Estimated by a model fitted to DFT

Rb2Te(110) (Fm-3m)/SiC(110) (F-43m) by surrogate r2SCAN+rVV10 -> work of separation 0.84 J/m^2
Mo2B(001) (I4/mcm)/LaRu2(100) (Fd-3m) by surrogate r2SCAN+rVV10 -> work of separation 4.19 J/m^2
TiO(20-1) (C2/m)/TaC(100) (Fm-3m) by surrogate r2SCAN+rVV10 -> work of separation 1.91 J/m^2
WC(11-20) (P-6m2)/Ta3S2(010) (Aem2) by surrogate r2SCAN+rVV10 -> work of separation 1.53 J/m^2
Ca(100) (Fm-3m)/LaTe(100) (Fm-3m) by surrogate r2SCAN+rVV10 -> work of separation 0.73 J/m^2
Pd3B(001) (Pnma)/Na4OI2(001) (I4/mmm) by surrogate r2SCAN+rVV10 (remark: this method failed a lab check: work of separation) -> work of separation 0.61 J/m^2
BaMoO3(100) (Pm-3m)/ThOS(001) (P4/nmm) by surrogate r2SCAN+rVV10 (remark: this method failed a lab check: work of separation) -> work of separation 1.6 J/m^2
TiSi(001) (Pnma)/Sr3SiO5(101) (P4/ncc) by surrogate r2SCAN+rVV10 (remark: this method failed a lab check: work of separation) -> work of separation 1.65 J/m^2
Nb3Pt(110) (Pm-3n)/Pd(111) (Fm-3m) by surrogate r2SCAN+rVV10 -> work of separation 5.05 J/m^2
Pt3Sn(111) deposited on Li2O(111) (antifluorite structure) by surrogate r2SCAN+rVV10 (remark: this method failed a lab check: a work of adhesion's change between two substrates) -> work of separation 0.72 J/m^2
BN(100) (F-43m)/Cu2ZnGeS4(001) (I-42m) by surrogate r2SCAN+rVV10 -> work of separation 1.5 J/m^2
ThN(111) (Fm-3m)/Ta2C(10-10) (P-3m1) by surrogate r2SCAN+rVV10 -> work of separation 4.47 J/m^2
KHoS2(10-14) (R-3m)/BaSnO3(100) (Pm-3m) by surrogate r2SCAN+rVV10 -> work of separation 1.91 J/m^2
Pm-3m YPd3(110) on Pnma MoO3(100) by surrogate r2SCAN+rVV10 (remark: this method failed a lab check: work of separation) -> work of separation 2.36 J/m^2
CdSe(11-20) (P63mc)/Ba2OTe(001) (P4/nmm) by surrogate r2SCAN+rVV10 -> work of separation 0.52 J/m^2
Fm-3m Rh2P(100) on Pa-3 PdAs2(100) by surrogate r2SCAN+rVV10 -> work of separation 3.42 J/m^2
Fe4N(111) (Pm-3m)/Cu3Al(100) (Pmmn) by surrogate r2SCAN+rVV10 -> work of separation 3.95 J/m^2
RbO(001) (Immm)/ZrO2(111) (P21/c) by surrogate r2SCAN+rVV10 -> work of separation 0.33 J/m^2
Ni(100) (Fm-3m)/GaAs(110) (F-43m) by surrogate r2SCAN+rVV10 (remark: this method failed a lab check: work of separation) -> work of separation 2.73 J/m^2
BaCeO3(010) (Pnma)/MgF2(110) (P42/mnm) by surrogate r2SCAN+rVV10 -> work of separation 1.06 J/m^2
Gd3GaO6(110) (Cmc21)/BaO2(110) (I4/mmm) by surrogate r2SCAN+rVV10 -> work of separation 0.98 J/m^2
TiAl(101) deposited on K-terminated KMgF3(001) (cubic perovskite structure) by surrogate r2SCAN+rVV10 (remark: this method failed a lab check: a work of adhesion's change between two substrates) -> work of separation 0.36 J/m^2
Nd2O2Se(01-11) (P-3m1)/FeAs2(010) (Pnnm) by surrogate r2SCAN+rVV10 -> work of separation 0.61 J/m^2
Nb5B6(010) (Cmmm)/PdTe(10-10) (P63/mmc) by surrogate r2SCAN+rVV10 -> work of separation 3.2 J/m^2
La2O2Te(101) (I4/mmm)/Mg3Sb2(01-11) (P-3m1) by surrogate r2SCAN+rVV10 -> work of separation 0.39 J/m^2
CoAl(100) (Pm-3m)/TaAs(001) (I41md) by surrogate r2SCAN+rVV10 -> work of separation 5.77 J/m^2
Ca(111) (Fm-3m)/Cu2MgSiSe4(010) (Pmn21) by surrogate r2SCAN+rVV10 (remark: this method failed a lab check: work of separation) -> work of separation 1.67 J/m^2
Fd-3m ScNi2(110) on Fd-3m C(110) by surrogate r2SCAN+rVV10 (remark: this method failed a lab check: work of separation) -> work of separation 4.83 J/m^2
Tc(10-11) (P63/mmc)/PbF2(111) (Fm-3m) by surrogate r2SCAN+rVV10 (remark: this method failed a lab check: work of separation) -> work of separation 1.02 J/m^2
Ta6S(001) (C2/c)/SrSb2O6(10-11) (P-31m) by surrogate r2SCAN+rVV10 (remark: this method failed a lab check: work of separation) -> work of separation 4.2 J/m^2
NiSi2(111) (Fm-3m)/YGe(010) (Cmcm) by surrogate r2SCAN+rVV10 -> work of separation 2.07 J/m^2
P63/mmc VP(10-10) on Pmn21 Cu2MgSiSe4(010) by surrogate r2SCAN+rVV10 (remark: this method failed a lab check: work of separation) -> work of separation 0.93 J/m^2